Estimates from a network trained on simulations (not first-principles results)

Crystal	Space group	Method	Remark	Estimated minimum direct band gap [eV]
Tl2SeS2	P21	ML-HSE06	-	1.44
Ba₂SiS₄	Fddd	ML-r²SCAN	-	3.39
ZnMnO(AsO₄)	Pnma	ML-HSE06	-	2.77
Ba₂Bi₂O₅	P2₁/m	ML-HSE06	-	3.24
C₇H₁₂As₂O₂	P1̄	ML-HSE06	-	5.14
PaOTeCl	R3m	ML-r2SCAN+rVV10	-	0.46
Rb₃Ba₂NpO₆	C2/m	ML-HSE06	-	3.06
Ca3Y2(SO3)6	R-3c	ML-r²SCAN	-	4.82
O₁₈H₂₀Cl₆N₂Si₂	P1̄	ML-HSE06	-	5.73
Ca₂LaScO₅	P2₁2₁2₁	ML-r²SCAN	-	4.08
YSF	C2/m	ML-r²SCAN	-	3.18
Ca₇Th₃SnN₁₀	Pm	ML-HSE06	-	2.24
CsCu₂NpSe₄	Ama2	ML-r2SCAN+rVV10	-	0.33
C₁₇Br₁₆Cl₂As₂	P1̄	ML-r2SCAN+rVV10	-	2.62
C9H9Br2CuN2	P63/mcm	ML-HSE06	-	2.48
Hf3H3MnNaO6	P213	ML-r2SCAN+U+rVV10	-	3.22
Li₂SrSn₂Te₄	R3̄m	ML-HSE06	-	1.73
KInCl₄	P4̄2c	ML-r2SCAN+rVV10	-	4.33
Cs₂Cu₃O₄	C2/m	ML-r2SCAN+U	-	1.25
NaCaAs	F4̄3m	ML-HSE06	-	2.40
CoCrO3	R-3	ML-r2SCAN+U	-	2.21
N₂H₃Br₃	P2₁/m	ML-r2SCAN+rVV10	-	2.14
ScAsSe4	P-1	ML-HSE06	-	1.52
Cs₅Mg₂Si₃Cl₁₅	R3̄	ML-r2SCAN+U+rVV10	-	3.42
MnBe₂Zn₂O₅	P1	ML-r2SCAN+U	-	1.94
BeYAgSe₃	Pnma	ML-r2SCAN+rVV10	-	1.93
Rb₃Tl₃PbO₈	R3̄m	ML-HSE06	-	2.18
FrBrF₂	R3̄m	ML-r²SCAN	-	3.71
Hf2Ni2AlAs	I-42d	ML-r²SCAN	-	0.66
GdLu₇O₁₂	I2₁2₁2₁	ML-r2SCAN+D4	-	4.09
KCe3TmMg3Br22	C2/m	ML-HSE06	4f levels left out	2.11
SnLi₂S₂	I4/mmm	ML-r²SCAN	-	1.20